Compound; Space group; Case; Functional; Remark; E(+1/0) - E_VBM [eV]
ordered Mg0.25Zn0.75O; Pmn2_1, No. 31; Al-on-Mg substitution; ML-r2SCAN with HSE06 band edges; further charges may be stable; 3.16